Approximate values from a learned model for known or invented materials (not calculations):

Compound; Method; Remark; Result
junction between Ge and AlPSb (Sb content 31.25%) (substrate: InAs0.6875Sb0.3125(001)); ML-HSE06+SOC; this method failed a lab check; valence-band offset (Ge minus AlP0.6875Sb0.3125) 0.77 eV
junction between AlGaAs (Al content 12.5%) and GaAs (substrate: InP(001)); ML-HSE06+SOC; this method failed a lab check; valence-band offset (Al0.125Ga0.875As minus GaAs) -0.07 eV
junction between InAsP (P content 81.25%) and Hg0.125Cd0.875S0.6875Se0.3125 (substrate: InP(001)); ML-HSE06+SOC; this method failed a lab check; valence-band offset (InAs0.1875P0.8125 minus Hg0.125Cd0.875S0.6875Se0.3125) 0.65 eV
junction between Al0.9375Ga0.0625As0.5P0.5 and In0.5Ga0.5As0.875P0.125 (substrate: Ge(110)); ML-HSE06+SOC; this method failed a lab check; valence-band offset (Al0.9375Ga0.0625As0.5P0.5 minus In0.5Ga0.5As0.875P0.125) -0.86 eV
In0.125Al0.1875Ga0.6875As0.5Sb0.5/Al0.6875Ga0.3125As0.3125P0.6875 on InAs(110); ML-HSE06+SOC; this method failed a lab check; valence-band offset (In0.125Al0.1875Ga0.6875As0.5Sb0.5 minus Al0.6875Ga0.3125As0.3125P0.6875) 0.53 eV
junction between AlAsSb (Sb content 56.25%) and AlP (substrate: InP(001)); ML-HSE06+SOC; this method failed a lab check; valence-band offset (AlAs0.4375Sb0.5625 minus AlP) 0.71 eV
junction between GaN and CdZnO (Cd content 18.75%) (substrate: GaN(0001)); ML-HSE06+SOC; this method failed a lab check; valence-band offset (GaN minus Cd0.1875Zn0.8125O) -0.20 eV
junction between AlGaSb (Al content 87.5%) and GaAsSb (Sb content 93.75%) (substrate: GaSb(001)); ML-HSE06+SOC; this method failed a lab check; valence-band offset (Al0.875Ga0.125Sb minus GaAs0.0625Sb0.9375) -0.38 eV